# Predictions of a model fitted to DFT for known or invented materials

Ta$_9$SnB$_6$Pd$_2$(011) surface (Amm2, No. 38) / ML-r2SCAN / γ$_{surf}$ 2.6 J/m²
amorphous SiO$_2$/HfO$_2$ with a mixed-oxide dipole layer (75% V, 25% Sr) / ML-r2SCAN (remark: a learned potential made the glass; this method failed a lab check; the HfO2 is largely crystalline) / V$_{th}$ shift -0.47 V
Os (0001)/cubic perovskite-type KMgF$_3$ (110) interface / ML-r2SCAN+rVV10 with HSE06 band edges / electron barrier height 3.7 eV
Al$_2$CTe (I$\bar{4}$2d, No. 122), Ni at an interstitial site ($\mathrm{Ni_{i}}$) / an ML model of the study of a defect (r2SCAN, against HSE06's band edges) (remark: further charges may be stable) / mid-gap defect formation energy in the most favourable chemical-potential limit 2.3 eV
LaVSe4 (P-1), (012) surface / ML-r2SCAN+rVV10 / valence band maximum below the vacuum level 5.9 eV
Ba$_2$Sr$_4$Ni$_3$O$_9$ (Ima2, No. 46) / ML-r2SCAN and r2SCAN+rVV10 / total (electronic + ionic) dielectric constant 15
PaIn$_2$PO$_8$ (I$\bar{4}$2m, No. 121) / ML-r2SCAN / m$_h$* 2.2 m₀
In$_{0.1875}$Ga$_{0.8125}$As$_{0.5625}$P$_{0.4375}$/Ge heterostructure (substrate: GaP(001)) / ML-HSE06+SOC (remark: this method failed a lab check) / CBO (Ge relative to In$_{0.1875}$Ga$_{0.8125}$As$_{0.5625}$P$_{0.4375}$) -0.2 eV
Ni$_2$Sn$_3$Se$_8$ (P2$_1$3, No. 198) / ML-r2SCAN+rVV10 / modulus of rigidity 24 GPa
amorphous W82Si18 / ML-r2SCAN (remark: a learned potential made the glass) / mass density 16.5 g/cm3
Ge$_{0.4375}$Si$_{0.5625}$/Ge$_{0.65625}$Si$_{0.34375}$ heterostructure (substrate: Si$_{0.375}$Ge$_{0.625}$(001)) / ML-HSE06+SOC (remark: this method failed a lab check) / VBO (Si$_{0.5625}$Ge$_{0.4375}$ relative to Si$_{0.34375}$Ge$_{0.65625}$) -0.1 eV
CoNiTe$_4$ (2L) / ML-r2SCAN+rVV10 (remark: this method failed a lab check) / reversible work of separation per unit interface area 0.71 J/m²